ML estimates for materials that may not exist (not simulated directly).

| crystal | space group | theory | remark | highest phonon wavenumber at q = 0 (without LO–TO splitting) [cm-1] |
|---|---|---|---|---|
| triclinic Ba2Bi2O5 | P-1 | ML-DFT-r2SCAN | without LO-TO splitting | 622 |
| tetragonal YMn2Sn2 | I4/mmm | ML-DFT-r2SCAN | without LO-TO splitting | 216 |
| hexagonal BeS | P63mc | ML-HSEsol | without LO-TO splitting | 652 |
| tetragonal Cu2InAlSe4 | I-4 | ML-r²SCAN+rVV10 | without LO-TO splitting | 353 |
| orthorhombic Lu3MnTe2 | Immm | ML-r²SCAN+rVV10 | without LO-TO splitting | 216 |
| orthorhombic YScO2Se | Pbam | ML-DFT-r2SCAN | without LO-TO splitting | 625 |
| orthorhombic Ti2Pd3O10 | Cmm2 | ML-DFT-r2SCAN | without LO-TO splitting | 764 |
| Ca2ZnGe2O7 | P-421m | ML-DFT-r2SCAN | without LO-TO splitting | 852 |
| NaPO2 | Pbcm | ML-DFT-r2SCAN | without LO-TO splitting | 1093 |
| monoclinic Ca2Fe2Co3Sn3Cl25 | P21 | ML-r²SCAN+U | without LO-TO splitting | 361 |
| tetragonal K2CaP4O12 | I-4 | ML-DFT-r2SCAN | without LO-TO splitting | 1253 |
| monoclinic Sr2CrNbO6 | C2/m | ML-r²SCAN+U | without LO-TO splitting | 842 |
| Ta2NbO8 | C2 | ML-DFT-r2SCAN | without LO-TO splitting | 965 |
| triclinic RbGd2NS4 | P-1 | ML-DFT-r2SCAN | without LO-TO splitting | 1041 |
| Eu3Se2O | P3m1 | ML-r²SCAN+rVV10 | without LO-TO splitting | 354 |
| triclinic Y16TiMo15O48 | P-1 | ML-DFT-r2SCAN | without LO-TO splitting | 674 |